V6PtAl (space group Pm-3, No. 200) by ML-r²SCAN → bulk modulus 188 GPa
NiCu2Pb6 (space group P-62m, No. 189) by ML-r²SCAN → bulk modulus 60 GPa
CaY2Be2P4ON10 (space group Pc, No. 7) by ML-r²SCAN → bulk modulus 164 GPa
Sr3AlS (space group Pm-3m, No. 221) by ML-r²SCAN → bulk modulus 32.4 GPa
aeschynite-type YCrWO6 by ML-r2SCAN+U → bulk modulus 190 GPa
CaCdMo2N4 (space group Pm) by ML-r²SCAN → bulk modulus 183 GPa
Bi4Te5Se (space group Cm, No. 8) by ML-r2SCAN+rVV10 → bulk modulus 28.8 GPa
SrTi4O9 (space group Cmcm, No. 63) by ML-r2SCAN+U+rVV10 → bulk modulus 148 GPa
Nb5N6 (space group P63/mcm, No. 193) by ML-GGA-PBEsol → bulk modulus 297 GPa
Ti6O2P (space group Amm2, No. 38) by ML-r²SCAN → bulk modulus 185 GPa
YSc16Ru4Au (space group C2/m, No. 12) by ML-r²SCAN → bulk modulus 76 GPa
Ba3CrTi2O9 (space group C2/m, No. 12) by ML-r2SCAN+U → bulk modulus 173 GPa
HfRhCu (space group P4/nmm) by ML-r²SCAN → bulk modulus 175 GPa
Sc2Pd5Ge (space group Pbam, No. 55) by ML-r²SCAN → bulk modulus 151 GPa
Sc7Zr2Se11 (space group C2/m, No. 12) by ML-r2SCAN+rVV10 → bulk modulus 77 GPa
Hf3MgN (space group Cmcm, No. 63) by ML-r²SCAN → bulk modulus 127 GPa
Zr2Nb3Fe (space group Amm2, No. 38) by ML-r²SCAN → bulk modulus 132 GPa
Zr5AlZn3GaFe (space group P63/mmc, No. 194) by ML-r²SCAN → bulk modulus 113 GPa
Ca2Y2O5 (space group P63mc, No. 186) by ML-r2SCAN+rVV10 → bulk modulus 120 GPa
Ba3AuRu4O14 (space group R-3m, No. 166) by ML-r²SCAN → bulk modulus 143 GPa
BiSb3S6 (space group R3m) by ML-r2SCAN+rVV10 → bulk modulus 36.7 GPa
Cu3Zn2LaO6 (space group C2/m, No. 12) by ML-r²SCAN → bulk modulus 129 GPa
Ta4Si3O16 (space group I-43m, No. 217) by ML-r²SCAN → bulk modulus 155 GPa
CSb3 (space group P321) by ML-r²SCAN → bulk modulus 26.0 GPa
K2SiF6 (space group P63mc, No. 186) by ML-r²SCAN → bulk modulus 31.6 GPa
BaZrSe3 (space group Cmc21, No. 36) by ML-r2SCAN+rVV10 → bulk modulus 46.3 GPa
BeInPdPt5 (space group Pmm2, No. 25) by ML-r²SCAN → bulk modulus 217 GPa
Sr2PtUO6 (space group C2/m, No. 12) by ML-r²SCAN → bulk modulus 135 GPa
Sr2PtGeN (space group P4/mmm) by ML-r²SCAN → bulk modulus 72 GPa
Hf2Ni4Ge2CS10 (space group Ibam, No. 72) by ML-r2SCAN+rVV10 → bulk modulus 82 GPa
Y6PdBi2 (space group P-62m, No. 189) by ML-r2SCAN+rVV10 → bulk modulus 63 GPa
H3C4N20O8F (space group Pccm, No. 49) by ML-r²SCAN → bulk modulus 14.8 GPa